Calculated results with some random noise added

When the C_Si-C_Si complex in 3C-CSi is calculated with approximate hybrid DFT (HSE06), the E_bind for neutral pair from neutral constituents (energy released on pairing) is -0.53 eV. When the As_N-Li_i complex in GaN is calculated with approximate hybrid DFT (HSE06), the E_bind for neutral pair from neutral constituents (energy released on pairing) is -0.05 eV. When C on O's site next to F on O's site in beta-Ga2O3 [C2/m] is calculated with approximate hybrid DFT (HSE06) (remark: C_O–F_O(+6) may not be converged; C_O(+5) may not be converged), the E_bind for Fermi level at the host's own trapped hole's level (energy released on pairing) is -1.24 eV. We ran approximate hybrid DFT (HSE06) on the Ag_Zn-N_O complex in OZn and found that its E_bind for Ag_Zn[0] + N_O[0] -> (Ag_Zn-N_O)[0] (energy released on pairing) is 0.59 eV. When the Bi_Si-Te_Si complex in Si is calculated with approximate hybrid DFT (HSE06), the E_bind for Bi_Si[+] + Te_Si[0] -> (Bi_Si-Te_Si)[+] (energy released on pairing) is 0.08 eV. When Ga on Zn's site next to a vacancy of In in InGaZnO4 [P2/m] (an ordered alloy) is calculated with approximate hybrid DFT (HSE06) (remark: Ga_Zn–v_In(0) can rearrange into a lower defect; Ga_Zn–v_In can rearrange into a lower defect; the host may rearrange around v_In(0)), the E_bind for neutral pair from neutral constituents (energy released on pairing) is 1.94 eV. When the F_O-V_Hf complex in HfO4Zr [Pc] (ordered alloy structure) is calculated with approximate hybrid DFT (HSE06) (remark: F_O–v_Hf can rearrange into a lower defect; v_Hf can rearrange into a lower defect), the E_bind for Fermi energy at the conduction band edge (energy released on pairing) is 0.78 eV. We ran approximate hybrid DFT (HSE06) on La on Hf's site next to La on Hf's site in monoclinic HfO2 [P21/c] (remark: the host may rearrange around La_Hf–La_Hf(0)) and found that its E_bind for La_Hf[0] + La_Hf[0] -> (La_Hf-La_Hf)[0] (energy released on pairing) is 0.56 eV. When the As_C-Mg_C complex in cubic diamond (C) is calculated with approximate hybrid DFT (HSE06), the E_bind for As_C[+] + Mg_C[-] -> (As_C-Mg_C)[0] (energy released on pairing) is 2.37 eV. When Ti on Hf's site next to a vacancy of O in HfSiO4 [I41/amd] is calculated with approximate hybrid DFT (HSE06), the E_bind for Ti_Hf[0] + V_O[2+] -> (Ti_Hf-V_O)[2+] (energy released on pairing) is 0.36 eV. When the Sc_Zr-V_O complex in monoclinic O2Zr [P2_1/c] is calculated with approximate hybrid DFT (HSE06), the E_bind for Sc_Zr[-] + V_O[+] -> (Sc_Zr-V_O)[0] (energy released on pairing) is 0.84 eV. We ran approximate hybrid DFT (HSE06) on the Ga_Al-Zr_Al complex in AlN and found that its E_bind for Fermi energy at the conduction band edge (energy released on pairing) is -0.23 eV. When the Zr_La-O_i complex in hexagonal La2O3 is calculated with approximate hybrid DFT (HSE06), the E_bind for Zr_La[+] + O_i[+] -> (Zr_La-O_i)[2+] (energy released on pairing) is 0.1 eV. When the C_N-Si_B complex in zinc-blende BN is calculated with approximate hybrid DFT (HSE06), the E_bind for Fermi energy at mid-gap (energy released on pairing) is 1.12 eV. When the F_O-V_Al complex in rhombohedral AlLaO3 [R-3c] is calculated with approximate hybrid DFT (HSE06) (remark: the host may rearrange around F_O–v_Al(0)), the E_bind for neutral pair from neutral constituents (energy released on pairing) is 4.83 eV. When the F_S-P_S complex in molybdenite (MoS2) [P6_3/mmc] is calculated with approximate hybrid DFT (HSE06), the E_bind for F_S[+] + P_S[-] -> (F_S-P_S)[0] (energy released on pairing) is 0.17 eV. We ran approximate hybrid DFT (HSE06) on the C_Al-Ga_Al complex in corundum (Al2O3) and found that its E_bind for C_Al[+] + Ga_Al[0] -> (C_Al-Ga_Al)[+] (energy released on pairing) is -0.26 eV. When Ta on Sn's site next to interstitial H in rutile SnO2 [P42/mnm] is calculated with approximate hybrid DFT (HSE06), the E_bind for Ta_Sn[+] + H_i[+] -> (Ta_Sn-H_i)[2+] (energy released on pairing) is -0.68 eV. When the B_Si-V_O complex in alpha-quartz O2Si is calculated with approximate hybrid DFT (HSE06), the E_bind for B_Si[-] + V_O[2+] -> (B_Si-V_O)[+] (energy released on pairing) is 4.75 eV. When B on Si's site next to B on Si's site in zinc-blende SiGe [F-43m] (an ordered alloy) is calculated with approximate hybrid DFT (HSE06) (remark: B_Si–B_Si(-2) can rearrange into a lower defect; B_Si(-1) can rearrange into a lower defect), the E_bind for B_Si[-] + B_Si[-] -> (B_Si-B_Si)[2-] (energy released on pairing) is -0.02 eV. When the F_O-V_Sc complex in C-type O3Sc2 is calculated with approximate hybrid DFT (HSE06), the E_bind for neutral pair from neutral constituents (energy released on pairing) is 4.29 eV. We ran approximate hybrid DFT (HSE06) on Be on Ga's site next to a vacancy of Ga in zinc-blende GaAs [F-43m] (remark: Be_Ga–v_Ga(0) can rearrange into a lower defect; the host may rearrange around Be_Ga–v_Ga(0); Be_Ga–v_Ga can rearrange into a lower defect; v_Ga can rearrange into a lower defect) and found that its E_bind for neutral pair from neutral constituents (energy released on pairing) is -0.25 eV. When the O_F-V_Ca complex in fluorite CaF2 is calculated with approximate hybrid DFT (HSE06) (remark: O_F–v_Ca can rearrange into a lower defect; the host may rearrange around O_F(+1); the host may rearrange around v_Ca(+1); a lower state of v_Ca(+1) may be missing), the E_bind for O_F[+] + V_Ca[+] -> (O_F-V_Ca)[2+] (energy released on pairing) is 2.59 eV. When the Sc_Mg-Sc_Mg complex in MgO is calculated with approximate hybrid DFT (HSE06), the E_bind for Sc_Mg[+] + Sc_Mg[+] -> (Sc_Mg-Sc_Mg)[2+] (energy released on pairing) is -1.15 eV.